Note: every value here is a machine-learned estimate of the named method's result; none was calculated or measured. Some random noise has been added.

With ML-predicted HSE06, the interstitial detachment energy (cost of moving the added interstitial far from the cluster, all species neutral) for a monovacancy with three Ga substituted in its first shell in germanium after capturing H at an interstitial site is about 2.4 eV.
Note that the ML-predicted r2SCAN relaxed work of separation (cost per unit area of detaching the film, with the impurity on the more favourable face) for Cu(111) on anti-rutile-type Ti2N(111) with 12.5 atoms/nm² of F where the two meet (remark: not checked against measurements) is 0.3 J/m2.
According to ML-predicted HSE06, the pair binding energy (neutral charge states, negative if unbound) for Nb at an interstitial site and the Nb interstitial on neighbouring sites in bulk 2H-WSe2 equals about 2.10 eV.
For reference, the ML-predicted HSE06 binding energy (energy released when two neutral defects form a neutral pair) for the Fe_i defect paired with interstitial Nb at nearest-neighbour distance in SiGe, ordered as zinc blende (the real alloy is random) is 1.20 eV.
The value we adopt for the ML-predicted r2SCAN work of separation after relaxation of the Cr(110)/Ta-ended TaN(0001) (tungsten carbide structure) stack with H impurities at 8.7e14 cm⁻² between the layers (remark: not checked against measurements) is 4.44 J/m2.
Turning to a single S interstitial held at the Se4V complex in silicon (remark: all defects neutral), the ML-predicted HSE06 interstitial trapping energy amounts to 1.64 eV.
Turning to a single Hf interstitial and a single Se atom replacing Si side by side in silicon, the ML-predicted HSE06 complex binding energy (sum of the two neutral formation energies minus that of the neutral pair) amounts to 1.23 eV.
